# A fitted model's guesses (not calculations)

[ML-HSE06 hybrid DFT] orthorhombic La2Ba2O5 (No. 64), neutral O vacancy (VO), under oxygen-rich conditions: formation energy = 6.18 eV
[ML-r2SCAN meta-GGA] orthorhombic Ho3Ge2Al9 (No. 71), neutral Ho vacancy (VHo), under holmium-rich conditions: formation energy = 2.79 eV